Machine-learning estimates, not calculations

According to ML-estimated r2SCAN+rVV10, an orthorhombic In4Te3(010)/cubic SnTe(100) stack has a work of separation of 0.27 J/m².
At the ML-estimated r2SCAN+rVV10 level, P63/mmc Nb4AlC3(0001) on P63/mmc Tm(0001) shows a work of separation of 3.48 J/m².
At the ML-estimated r2SCAN+rVV10 level, a tetragonal ZrH2(101)/hexagonal TiB2(0001) stack shows a work of separation of 3.68 J/m².
According to ML-estimated r2SCAN+rVV10, a cubic HfO2(110)/tetragonal CdSnAs2(110) stack has a work of separation of 0.9 J/m².
According to ML-estimated r2SCAN+rVV10, a cubic RuAl(100)/cubic NbRuSb(110) stack (remark: this method failed a lab check: work of separation) has a work of separation of 4.38 J/m².
At the ML-estimated r2SCAN+rVV10 level, Pm-3n Nb3Pt(111) on Pm-3m Sc3InN(111) shows a work of separation of 3.32 J/m².
At the ML-estimated r2SCAN+rVV10 level, a hexagonal Ru7B3(0001)/cubic Si(111) stack (remark: this method failed a lab check: work of separation) shows a work of separation of 4.61 J/m².
According to ML-estimated r2SCAN+rVV10, a cubic Fe(110)/tetragonal Ca4As2O(101) stack (remark: this method failed a lab check: work of separation) has a work of separation of 1.68 J/m².
According to ML-estimated r2SCAN+rVV10, a cubic CeO2(111)/trigonal Nd2O2S(0001) stack has a work of separation of 2.34 J/m².
At the ML-estimated r2SCAN+rVV10 level, Pm-3m TiTc(110) on C2/m In2Ge2O7(110) (remark: this method failed a lab check: work of separation) shows a work of separation of 2.78 J/m².
At the ML-estimated r2SCAN+rVV10 level, a SiO2(101) (P41212)/α-SeO2(100) stack shows a work of separation of 2.21 J/m².
At the ML-estimated r2SCAN+rVV10 level, an orthorhombic FeAl6(100)/orthorhombic Hf3AlN(010) stack shows a work of separation of 3.63 J/m².
According to ML-estimated r2SCAN+rVV10, P42/mnm MoO2(001) on Pnma MoGe2(101) has a work of separation of 2.25 J/m².
At the ML-estimated r2SCAN+rVV10 level, a cubic ScPt3(100)/orthorhombic AgCu2PS4(010) stack (remark: this method failed a lab check: work of separation) shows a work of separation of 1.82 J/m².
At the ML-estimated r2SCAN+rVV10 level, a cubic CdSe(110)/orthorhombic OsAs2(010) stack shows a work of separation of 0.65 J/m².
At the ML-estimated r2SCAN+rVV10 level, a trigonal BaSb2O6(10-12)/trigonal SrSb2O6(10-12) stack shows a work of separation of 2.78 J/m².
At the ML-estimated r2SCAN+rVV10 level, Ama2 Sr2SnS4(010) on Pn-3m Cu2O(110) shows a work of separation of 1.36 J/m².
According to ML-estimated r2SCAN+rVV10, a B2 NdCd(100)/B32 LiGa(100) stack has a work of separation of 1.81 J/m².
At the ML-estimated r2SCAN+rVV10 level, a cubic Nb3Sn(100)/cubic ZrIr3(100) stack shows a work of separation of 5.31 J/m².
According to ML-estimated r2SCAN+rVV10, I4/mmm Y2BiO2(101) on P4/nmm HfSiS(001) has a work of separation of 0.73 J/m².
At the ML-estimated r2SCAN+rVV10 level, a trigonal MgI2(0001)/rhombohedral Ga2O3(0001) stack shows a work of separation of 0.3 J/m².
At the ML-estimated r2SCAN+rVV10 level, a cubic LaNi2(111)/C49 HfGe2(010) stack shows a work of separation of 2.72 J/m².
According to ML-estimated r2SCAN+rVV10, a cubic ScSb(100)/rhombohedral Bi(01-12) stack has a work of separation of 0.55 J/m².
At the ML-estimated r2SCAN+rVV10 level, Li(110) on TiN(001) (rock salt structure) (remark: this method has passed no lab check, and failed one on pairs that react) shows a work of separation of 1.48 J/m².